formula & space group & case & theory & ionization potential [eV] \\
\hline
Ba$_3$TeSe$_2$ & Immm & (010) slab & ML-r2SCAN meta-GGA & 4.38 \\
GdHI$_2$ & P6$_3$/mmc & (0001) slab & ML-r2SCAN+rVV10 & 6.36 \\